Estimated by a model fitted to DFT

cubic LaNi2(110)/tetragonal ZnP2(001) stack
functional: ML-predicted r2SCAN+rVV10
remark: this method failed a lab check: work of separation
work per unit area to separate the interface into two free surfaces: 1.9 J/m^2

orthorhombic SiS2(010)/monoclinic La2Si2O7(011) stack
functional: ML-predicted r2SCAN+rVV10
work per unit area to separate the interface into two free surfaces: 0.3 J/m^2

cubic LiCl(100)/rhombohedral BaSnF6(10-10) stack
functional: ML-predicted r2SCAN+rVV10
work per unit area to separate the interface into two free surfaces: 0.3 J/m^2

P42/mnm Bi2MgO6(110) on Pm-3m CsPbF3(110)
functional: ML-predicted r2SCAN+rVV10
work per unit area to separate the interface into two free surfaces: 1.2 J/m^2